Approximate values from a learned model for real and hypothetical materials (not calculations)

Na3SrMn2(PO4)3 (R-3c) by ML-r2SCAN+U => estimated smallest direct gap 4.0 eV
Na2CrO3 (C2/c) by ML-HSE06 => estimated smallest direct gap 3.2 eV